Approximate values from a learned model for possibly hypothetical materials (not calculations):

Within ML-DFT (r2SCAN), Rb2Fe4Co4GeAs7 (P-43m) is found to have a log moment slope with log volume of 1.1.
Within ML-r2SCAN+rVV10, La₆RuAs₂ (P6̄2m) is found to have a log moment slope with log volume of 6.8.
GdNi₂In₂ (P4/nmm) was studied in ML-DFT (r2SCAN), where its log moment slope with log volume equals 0.1.
Within ML-r2SCAN+U, Ba₃Mn₂IrSe₉ (R3̄m) is found to have a log moment slope with log volume of 0.5.
Within ML-r2SCAN+U, CrC(BO₃)₂ (P1̄) is found to have a log moment slope with log volume of 0.1.
sodium cobalt oxide (R3̄m) was studied in ML-r2SCAN+U, where its log moment slope with log volume equals 0.4.
Eu₂Al₁₁Co₄As₃Au (R3m) was studied in ML-DFT (r2SCAN), where its log moment slope with log volume equals 0.2.
InRh₄Ir (Pmmm) was studied in ML-DFT (r2SCAN), where its log moment slope with log volume equals 8.1.
Ti₃FeC₂As₂ (I4̄m2) was studied in ML-DFT (r2SCAN), where its log moment slope with log volume equals 1.7.
Within ML-DFT (r2SCAN), Sc₆CoTe₂ (P6̄2m) is found to have a log moment slope with log volume of 2.9.
Fe₄Pt₅Bi (P4/mmm) was studied in ML-DFT (r2SCAN), where its log moment slope with log volume equals 0.4.
Cu₂VO₅ (Pnnm) was studied in ML-DFT (r2SCAN), where its log moment slope with log volume equals 0.1.